Surrogate-model predictions

formula  symmetry  case  theory  remark  result
wurtzite GaN  P63mc  Ge_Ga-Ni_i pair  ML-predicted HSE06  shallow levels aren't counted  transition level above valence band (+3/+2) 0.22 eV
monoclinic HfO2  -  single Si atom replacing Hf adjacent to Sc occupying one Hf site  ML-estimated HSE06  -  pair binding energy at total charge -2 0.07 eV